Estimates for ideal, clean interfaces

At the ML-predicted r2SCAN+rVV10 level, Hf2S(0001) [P63/mmc] on an YSi2(11-20) [P6/mmm] substrate shows a work of separation per unit area of 3.2 J m-2.
According to ML-predicted r2SCAN+rVV10, Rb2S3(110) [Cmc21] on a LiO(10-10) [P63/mmc] substrate has a work of separation per unit area of 0.6 J m-2.
At the ML-predicted r2SCAN+rVV10 level, Ni(111) in contact with VN(001) (remark: this method has passed no lab check, and failed one on pairs that react) shows an interface separation energy of 2.8 J m-2.
At the ML-predicted r2SCAN+rVV10 level, Ag2GeS3(100) [Cmc21] on a CdTe(110) [F-43m] substrate shows a work of separation per unit area of 0.3 J m-2.
According to ML-predicted r2SCAN+rVV10, Cs2ZrCl6(100) [Fm-3m] on an InBr(010) [Cmcm] substrate has a work of separation per unit area of 0.1 J m-2.
At the ML-predicted r2SCAN+rVV10 level, TaN(10-10) [P-6m2] on a ScGe(010) [Cmcm] substrate shows a work of separation per unit area of 2 J m-2.
At the ML-predicted r2SCAN+rVV10 level, K2S3(100) [Cmc21] on an Ag2SeO4(011) [Fddd] substrate shows a work of separation per unit area of 0.8 J m-2.
According to ML-predicted r2SCAN+rVV10, I41/amd Sn(100) on Pm-3m YMg(100) has a work of separation per unit area of 2.3 J m-2.
At the ML-predicted r2SCAN+rVV10 level, P63/mmc Ti2AlC(0001) on P63/mmc Lu(0001) shows a work of separation per unit area of 3.3 J m-2.
At the ML-predicted r2SCAN+rVV10 level, Nb4N5(001) [I4/m] on a CoPt(001) [P4/mmm] substrate shows a work of separation per unit area of 2.7 J m-2.
At the ML-predicted r2SCAN+rVV10 level, AuSn(10-11) [P63/mmc] on a Ti8C5(01-12) [R-3m] substrate shows a work of separation per unit area of 2.6 J m-2.
At the ML-predicted r2SCAN+rVV10 level, Pm-3m VTc(100) on P3121 BaZnO2(10-12) (remark: this method failed a lab check: work of separation) shows a work of separation per unit area of 2.7 J m-2.
At the ML-predicted r2SCAN+rVV10 level, LaMg3(111) [Fm-3m] on a CaSnF6(01-12) [R-3] substrate (remark: this method failed a lab check: work of separation) shows a work of separation per unit area of 3.3 J m-2.
According to ML-predicted r2SCAN+rVV10, Al(100) [Fm-3m] on a KDyS2(10-14) [R-3m] substrate (remark: this method failed a lab check: work of separation) has a work of separation per unit area of 0.6 J m-2.
At the ML-predicted r2SCAN+rVV10 level, CdS(11-20) [P63mc] on an Ag2BaSnS4(001) [I222] substrate shows a work of separation per unit area of 0.7 J m-2.
At the ML-predicted r2SCAN+rVV10 level, AgYTe2(101) [P-421m] on an Ag5SbS4(110) [Cmc21] substrate shows a work of separation per unit area of 1 J m-2.
At the ML-predicted r2SCAN+rVV10 level, Fd-3m YRh2(111) on Pm-3m HoTl(111) shows a work of separation per unit area of 3.5 J m-2.
At the ML-predicted r2SCAN+rVV10 level, Fm-3m YH2(111) on P-3m1 Ni2In3(0001) shows a work of separation per unit area of 1.5 J m-2.
At the ML-predicted r2SCAN+rVV10 level, Ti2AlC(0001) [P63/mmc] on an InGaN2(100) [Pmc21] [wurtzite (11-20)] substrate (remark: this method failed a lab check: work of separation) shows a work of separation per unit area of 4.2 J m-2.
According to ML-predicted r2SCAN+rVV10, ZrPtGe(101) [Pnma] on a BaNbO3(100) [Pm-3m] substrate has a work of separation per unit area of 2 J m-2.
At the ML-predicted r2SCAN+rVV10 level, CoSn2(101) [I4/mcm] on a MoS2(0001) [P63/mmc] substrate (remark: this method failed a lab check: work of separation) shows a work of separation per unit area of 0.4 J m-2.
According to ML-predicted r2SCAN+rVV10, MoSi2(101) [I4/mmm] on a KNO3(11-20) [R3m] substrate (remark: this method failed a lab check: work of separation) has a work of separation per unit area of 1.1 J m-2.
At the ML-predicted r2SCAN+rVV10 level, I4/mmm TiAl3(101) on P6/mmm SrPd5(0001) shows a work of separation per unit area of 4.7 J m-2.
At the ML-predicted r2SCAN+rVV10 level, Pm-3m PdCu3(100) on Pm-3m AuZn(111) shows a work of separation per unit area of 2.9 J m-2.
At the ML-predicted r2SCAN+rVV10 level, IrGe(001) [Pnma] on a MgMoN2(10-10) [P63/mmc] substrate (remark: this method failed a lab check: work of separation) shows a work of separation per unit area of 2 J m-2.
At the ML-predicted r2SCAN+rVV10 level, CoSn2(100) [I4/mcm] on a Pd7Se2(100) [P21/c] substrate shows a work of separation per unit area of 2.7 J m-2.
At the ML-predicted r2SCAN+rVV10 level, P63/mmc NiSb(0001) on I4/m Hf5Te4(110) shows a work of separation per unit area of 2.1 J m-2.
According to ML-predicted r2SCAN+rVV10, Ca3WO6(10-1) [P21/c] on a BiOBr(001) [P4/nmm] substrate has a work of separation per unit area of 0.4 J m-2.
According to ML-predicted r2SCAN+rVV10, PtTe2(0001) [P-3m1] on a LiOH(001) [P4/nmm] substrate (remark: this method failed a lab check: work of separation) has a work of separation per unit area of 0.2 J m-2.
At the ML-predicted r2SCAN+rVV10 level, SnO2(100) [P42/mnm] on a RbCl(110) [Fm-3m] substrate shows a work of separation per unit area of 0.8 J m-2.
At the ML-predicted r2SCAN+rVV10 level, YPt2(110) [Fd-3m] on a NdZn(110) [Pm-3m] substrate shows a work of separation per unit area of 3.1 J m-2.
According to ML-predicted r2SCAN+rVV10, V3Si(100) [Pm-3n] on a ZrSi(010) [Cmcm] substrate has a work of separation per unit area of 3.5 J m-2.